Learned estimates of DFT results.

## SnGa₆Zn (C2/m, No. 12)
ML-r²SCAN results
lowest plasmon excitation energy: 13.4 eV

## GaSr₃O (Cmcm, No. 63)
ML-r²SCAN results
real part of the relative permittivity at 633 nm: -1.6

## ZrPbO₄ (P2₁2₁2, No. 18)
ML-r2SCAN shifted to the HSE06 gap results
c-axis refractive index at 589 nm: 2.29

## film of Nb₃Sn on AlGaN₂ (0001̄)
ML-r2SCAN with HSE06 band edges results
remark: this method failed a lab check
hole Schottky barrier: 2.37 eV